# Properties predicted by machine learning for real and hypothetical materials (not simulated directly)

| Formula | Symmetry | Theory | Rms Fermi velocity [×10⁵ m/s] |
|---|---|---|---|
| La3Cu14Pd7 | P63/mmc | ML-r²SCAN | 4.60 |
| Mn5Co6As | Immm | ML-r²SCAN | 2.48 |
| Sc3AuC | Pm-3m | ML-r²SCAN | 2.80 |
| Sn4TbTe5 | P4/nmm | ML-r²SCAN+rVV10 | 5.93 |
| Ba3In8P3 | Immm | ML-r²SCAN+rVV10 | 5.46 |
| Mg2CrPd2PtAu18 | P4/mmm | ML-r²SCAN | 8.4 |
| Y6In23 | Fm-3m | ML-r²SCAN | 5.41 |
| Ni20Te3SeSBr3 | R3m | ML-r²SCAN+rVV10 | 2.11 |
| Ti10Si4AsP | P4/mmm | ML-r²SCAN | 2.39 |
| PuB4 | Imma | ML-r²SCAN | 1.49 |
| Bi24Mo9W3C4F8 | P-42m | ML-r²SCAN | 3.82 |
| La3NiGa10 | Pmmm | ML-r²SCAN | 5.46 |
| Zr2VZn4Si3 | P-4m2 | ML-r²SCAN | 3.27 |
| MgNb3Ru4 | Pmmm | ML-r²SCAN | 4.00 |
| YbSmCuNiAs2 | P-6m2 | ML-r²SCAN | 2.70 |
| AsGa5Se | P4/mmm | ML-r²SCAN | 9.8 |
| La3Sn8PtS3 | P1 | ML-r²SCAN | 4.54 |
| TmAu8Zn2 | C2/m | ML-r²SCAN | 8.2 |
| V3FeMg2 | P4/mmm | ML-r²SCAN | 2.94 |
| Se4CrGe8 | Pmm2 | ML-r²SCAN | 4.02 |
| Ca8PdZn2 | C2/m | ML-r²SCAN | 3.22 |
| Te2Zn5Ga5 | Pmmm | ML-r²SCAN | 9.3 |
| Sc2Co2SiNi3Sn | Pmmn | ML-r²SCAN | 2.52 |
| La5Y6Zr4Pt45 | R-3m | ML-r²SCAN | 2.92 |